At the ML model of a learned potential level, amorphous Ge5Se40Si55 shows a density of 3.4 g cm⁻³.

At the ML model of a learned potential level, amorphous Ta42Ga41Ti17 oxide shows a density of 5.5 g cm⁻³.

At the ML model of a learned potential level, amorphous Si0.76Ti0.24O2 shows a density of 2.4 g cm⁻³.

At the ML model of a learned potential level, amorphous Si0.39Ta0.3Y0.31OxNy (N/(N+O) = 0.21) shows a density of 5.3 g cm⁻³.

According to an ML model of a learned potential, amorphous La0.77Si0.23OxNy (N/(N+O) = 0.08) has a density of 5.6 g cm⁻³.

According to an ML model of a learned potential, amorphous Ge94V6 oxide has a density of 3.1 g cm⁻³.

At the ML model of a learned potential level, amorphous Y0.45Al0.25Si0.19La0.11O1.595 shows a density of 4.4 g cm⁻³.

At the ML model of a learned potential level, amorphous Ga23S11Te66 shows a density of 5.2 g cm⁻³.

According to an ML model of a learned potential, amorphous Si49La37Ti14 oxide has a density of 4.1 g cm⁻³.

According to an ML model of a learned potential, amorphous Si0.91Mg0.09OxNy (N/(N+O) = 0.07) has a density of 2.3 g cm⁻³.

At the ML model of a learned potential level, amorphous Sb76Se19Si5 shows a density of 5.7 g cm⁻³.

According to an ML model of a learned potential, amorphous Si0.8Al0.2OxNy (N/(N+O) = 0.19) has a density of 2.5 g cm⁻³.

According to an ML model of a learned potential, amorphous Ta0.56Ti0.37Sr0.07O2.21 has a density of 5.8 g cm⁻³.

According to an ML model of a learned potential, amorphous Si0.39Al0.36Y0.25O1.695 has a density of 3.3 g cm⁻³.

According to an ML model of a learned potential, amorphous Al51Si35Y14 oxide has a density of 3.0 g cm⁻³.

At the ML model of a learned potential level, amorphous Al0.47Mg0.46Si0.07O1.305 shows a density of 2.8 g cm⁻³.